compound & space group & system & method & remark & result \\
\hline
In3La3Na2K6Se14 & P6_3mc & Nb dopant on a Se site & ML-HSE06 & further charges may be stable & (0/-) CTL above the VBM 1.73 eV \\
SiNi2SnSe2 & P4/nmm & - & ML-r2SCAN+rVV10 & - & compression modulus 68 GPa \\
TiPdSb & P-62m & (10-12) surface & ML-r2SCAN & - & vacuum work function 4.27 eV \\
ScCu17Ni7Pd7 & Pmmn & - & ML-r2SCAN & - & elastic shear modulus 59 GPa \\
C4H4O4Pb & P2_1/c & - & ML-r2SCAN & without LO-TO splitting & top zone-centre optical mode 3338 1/cm \\
monoclinic Pd5B2 (11-1)/c-BN (110) & - & - & ML-r2SCAN+rVV10 with HSE06 band edges & this method failed a lab check & Schottky barrier Φn 2.74 eV \\
Cr4AlC3 & P63/mmc & - & ML-r2SCAN & - & electrical resistivity at 300 K 59 uOhm cm \\
C15H12N2OS & P-1 & - & ML-r2SCAN+rVV10 & - & mh 8.1 mₑ \\